Estimates, from a fitted model

# ML-estimated formation energy [eV/atom]; ML-estimated elastic modulus [GPa]
MgWH₆O₇: -1.60 59
La5Bi3: -0.97 71
Te₂As₂O₉: -1.29 79
HfNF: -2.82 240
CaOs₂: -0.03 170
Ti₄Sn: -0.30 130
CaLa₂Se₂F₄: -3.57 100
Cs₃EuCl₆: -2.38 17